Within ML-r2SCAN+rVV10 with HSE06 band edges, the La_Ba defect in BaSe (Fm-3m) (remark: further charges may be stable) is found to have a (+/0) CTL above the VBM of 2.8 eV.
The Co_i defect in C24H16CoN10Se2 (P-1) was studied in ML-DD-RSH-CAM (remark: further charges may be stable), where its (+/0) CTL above the VBM equals 2.8 eV.